# Machine-learning estimates (not simulated directly)

ML-HSE06 hybrid DFT predicts that Hf2Yb2O7 [Fd-3m] has a clamped-ion dielectric permittivity ε(∞) of 3.95. ML-HSE06 hybrid DFT gives FeNaRb2Cl6 [Fm-3m] a clamped-ion dielectric permittivity ε(∞) of 2.93. ML-HSE06 hybrid DFT predicts that Mn2O4F [Cc] has a clamped-ion dielectric permittivity ε(∞) of 7.61. ML-HSE06 hybrid DFT predicts that CdMo3B4O12 [P1] has a clamped-ion dielectric permittivity ε(∞) of 4.25. ML-HSE06 hybrid DFT gives RhS2O6F2 [P-1] a clamped-ion dielectric permittivity ε(∞) of 2.65. ML-r2SCANh gives Mo6SrBaSe10S10 [P21/c] a clamped-ion dielectric permittivity ε(∞) of 7.28. ML-HSE06 hybrid DFT gives Ba3FeTaO7 [I4mm] a clamped-ion dielectric permittivity ε(∞) of 4.35. ML-HSE06 hybrid DFT predicts that CaBiSiO5H [P212121] has a clamped-ion dielectric permittivity ε(∞) of 3.57. ML-HSE06 hybrid DFT gives Li2UO4 [Pbam] a clamped-ion dielectric permittivity ε(∞) of 3.80. ML-HSE06 hybrid DFT gives Li3AgB9Se9 [P-1] a clamped-ion dielectric permittivity ε(∞) of 4.93. ML-r2SCAN and r2SCAN+rVV10 predicts that Al6Tl4SiS13 [I-4c2] has a clamped-ion dielectric permittivity ε(∞) of 5.14. ML-r2SCAN meta-GGA predicts that MgSrSi2F12 [P-3] has a r2SCAN high-frequency relative permittivity of 1.97. ML-r2SCAN meta-GGA gives ZnAg2GeTe4 [I-42m] a r2SCAN high-frequency relative permittivity of 12.5. ML-r2SCAN meta-GGA gives K2HfO3 [Cmc21] a r2SCAN high-frequency relative permittivity of 2.82. ML-r2SCAN meta-GGA predicts that Zn2Y2CaP6O21 [P-1] has a clamped-ion dielectric permittivity ε(∞) of 2.89. ML-r2SCAN meta-GGA gives K3Ac2PuS6 [C2/m] a clamped-ion dielectric permittivity ε(∞) of 4.29. ML-r2SCAN meta-GGA predicts that HfCa4GeH2O9 [Cc] has a r2SCAN high-frequency relative permittivity of 3.28. ML-r2SCAN meta-GGA predicts that Ca2BaO3 [C2/m] has a clamped-ion dielectric permittivity ε(∞) of 3.77. ML-r2SCAN meta-GGA predicts that BaSr2Te3C18 [R3c] has a r2SCAN high-frequency relative permittivity of 5.02. ML-r2SCAN meta-GGA gives FeHfNa3F11 [P212121] a clamped-ion dielectric permittivity ε(∞) of 2.35. ML-HSE06 hybrid DFT gives Y15Cu4Mo8O44 [C2/m] a clamped-ion dielectric permittivity ε(∞) of 5.31. ML-r2SCAN meta-GGA gives Cu2ZnSiTe2S2 [P1] a r2SCAN high-frequency relative permittivity of 8.7. ML-HSE06, on the structure from r2SCAN gives W3BiLaO12 [Ia-3d] a clamped-ion dielectric permittivity ε(∞) of 3.17. ML-r2SCAN and HSE06 gives Cu2Na2Ge4O11 [P-1] a clamped-ion dielectric permittivity ε(∞) of 3.04.